Estimates for ideal, clean interfaces

At the ML-predicted r2SCAN+rVV10 level, Ru(0001) on Al-ended Nb2AlC(0001) (211 MAX structure) (remark: this method has passed no lab check, and failed one on pairs that react) shows a work of separation of 4.79 J/m².
At the ML-predicted r2SCAN+rVV10 level, Pm-3n Mo3Si(111) on R-3m NaYS2(0001) (remark: this method failed a lab check: work of separation) shows a work of separation of 1.16 J/m².
According to ML-predicted r2SCAN+rVV10, Ba (110) on C49-structured TiSi₂ (010) (remark: this method has passed no lab check, and failed one on pairs that react) has a work of separation of 1.83 J/m².
At the ML-predicted r2SCAN+rVV10 level, CuPd (110) on TiN (001) (remark: this method has passed no lab check, and failed one on pairs that react) shows a work of separation of 2.22 J/m².